CdYMn2O5 [P4/nmm] / ML-r2SCAN+U / reflectance (633 nm): 9.2 %
Sc<sub>2</sub>NiB<sub>6</sub> [Pbam, orthorhombic] / ML-r2SCAN / reflectance (633 nm): 43.9 %
Th5AsSe4 [Amm2] / ML-r2SCAN+rVV10 / reflectance (633 nm): 52.9 %
AgGaGe [I4mm, tetragonal] / ML-r2SCAN / reflectance (633 nm): 76.0 %
KRh<sub>2</sub>Sb<sub>2</sub> [P4/nmm, tetragonal] / ML-r2SCAN+rVV10 / reflectance (633 nm): 53.4 %
half-Heusler YAuPb / ML-r2SCAN / reflectance (633 nm): 57.6 %
ZrRhAlGa [I-4m2, tetragonal] / ML-r2SCAN / reflectance (633 nm): 53.1 %
VFeYAl [F-43m, cubic] / ML-r2SCAN / reflectance (633 nm): 49.9 %
MgCo4B [P6/mmm] / ML-r2SCAN / reflectance (633 nm): 60.3 %
Hf<sub>2</sub>Cd<sub>2</sub>In<sub>9</sub>Ir<sub>9</sub>W<sub>6</sub> [P-6m2, hexagonal] / ML-r2SCAN / reflectance (633 nm): 51.6 %
NaAg<sub>2</sub>PtI<sub>8</sub> [P2/m, monoclinic] / ML-r2SCAN+rVV10 / reflectance (633 nm): 25.1 %
Mn<sub>2</sub>Ni<sub>3</sub>Si<sub>4</sub> [Cmce, orthorhombic] / ML-r2SCAN / reflectance (633 nm): 51.8 %